Estimates, from a fitted model

# ML-estimated bulk modulus [GPa]; ML-estimated coefficient of thermal expansion [ppm/K]
Pt$_7$Al is 273, 9
Al$_{3.8}$Ga$_{0.2}$Ni$_2$O is 149, 11
potassium calcium fluoride is 50, 22
Mn2Tl1.54Cd0.46O7 is 196, 8
Co$_2$SnC is 175, 11
Zn$_{0.97}$Cu$_{0.03}$PbF$_6$ is 23.6, 21
TeS is 17.0, 28
EuPdSi3 is 92, 12
NiH2SeO5 is 54, 17
Nb$_2$SeO$_4$ is 84, 7.1
ordered BaSrB$_2$O$_5$ is 66, 14
In$_3$Ag$_5$F$_{14}$ is 56, 21
ReRuPMn is 242, 9
HC4 is 30.1, 26
Sc$_2$OIr$_5$B$_2$ is 281, 7.9
PdSe$_{0.43}$Te$_{1.57}$ is 69, 14